{"formula": "GaZn2Al3LiTe7", "sg": "P31, #144", "case": "Co at the Zn position (Co_Zn)", "xc": "ML-DD-RSH-CAM", "remark": "further charges may be stable", "(0/−1) thermodynamic transition level above the valence band edge [eV]": 1.6}
{"formula": "Sc4C3", "sg": "I-43d, #220", "case": "K at the Sc position (K_Sc)", "xc": "ML-DD-RSH-CAM", "remark": "further charges may be stable", "(0/−1) thermodynamic transition level above the valence band edge [eV]": 0.0}
{"formula": "CsK2HoP2O8", "sg": "P-3m1, #164", "case": "Zr at the Ho position (Zr_Ho)", "xc": "ML-HSE06", "remark": "further charges may be stable; 4f levels left out", "(0/−1) thermodynamic transition level above the valence band edge [eV]": 6.5}
{"formula": "ordered In0.25Al0.75P", "sg": "P-43m, #215", "case": "O at the P position (O_P)", "xc": "ML-r2SCAN with HSE06 band edges", "remark": "further charges may be stable", "(0/−1) thermodynamic transition level above the valence band edge [eV]": 1.7}
{"formula": "InGa3N4", "sg": "P-43m", "case": "C on N's site", "xc": "ML-r2SCAN with HSE06 band edges", "remark": "further charges may be stable", "(0/−1) thermodynamic transition level above the valence band edge [eV]": 0.9}
{"formula": "magnesium fluoride (MgF2)", "sg": "P42/mnm, #136", "case": "S at the F position (S_F)", "xc": "ML-r2SCAN with HSE06 band edges", "remark": "further charges may be stable", "(0/−1) thermodynamic transition level above the valence band edge [eV]": 5.8}
{"formula": "RbCuUTe3", "sg": "Cmcm", "case": "Te vacancy", "xc": "ML-HSE06", "remark": "further charges may be stable", "(0/−1) thermodynamic transition level above the valence band edge [eV]": 1.2}
{"formula": "AlAg2BTe4", "sg": "I-4, #82", "case": "Ag vacancy (V_Ag)", "xc": "ML-DD-RSH-CAM", "remark": "further charges may be stable", "(0/−1) thermodynamic transition level above the valence band edge [eV]": 0.0}